ML estimates for possibly hypothetical materials (not calculations).

ML-r2SCAN with HSE06's shift run on non-crystalline Si₀.₄₃Nb₀.₂₃La₀.₂₁Bi₀.₁₃O₁.₉₄ (remark: a learned potential made the glass; this method failed a lab check) finished: predicted Tauc gap = 4.45 eV
an ML model of a dielectric-dependent hybrid + SOC run on BaHf₀.₅Ge₀.₅O₃/BaSn₀.₅Ti₀.₅O₃ heterojunction grown on BiScO₃(001) (remark: this method failed a lab check) finished: VBO (BaHf₀.₅Ge₀.₅O₃ − BaSn₀.₅Ti₀.₅O₃) = -0.10 eV
ML-DFT-r2SCAN run on non-crystalline silicon tantalum oxynitride (Ta/(Si+Ta) = 0.18, N/(N+O) = 0.29) (remark: a learned potential made the glass) finished: energy of formation (E_form) = -2.27 eV/atom
ML-DFT-r2SCAN run on C8H12N6O3 in Cm, (010) surface, from the bulk band edges finished: IP = 5.97 eV
ML-r2SCAN+rVV10 run on tetragonal CdZnTe₂(100) [zincblende (110)] with a cuprite Cu₂O(110) overlayer, fit 3 (remark: this method failed a lab check) finished: work per unit area to separate the interface into two free surfaces = 1.00 J/m²
ML-DFT-r2SCAN run on Fe₃Mo₂Pd₈C₃ in Pmmm finished: formation energy = 0.04 eV/atom
ML-DFT-r2SCAN run on silver containing dissolved strontium at 450 kelvin finished: GB segregation free energy = -0.97 eV
ML-r2SCAN+rVV10 run on AuAsS₄ in P-1, neutral V_{Au}, Au-rich chemical potentials finished: energy of formation = 1.84 eV